Li3MnB5C2 in P63/mmc, No. 194 / ML-r2SCAN meta-GGA / G-modulus 109 GPa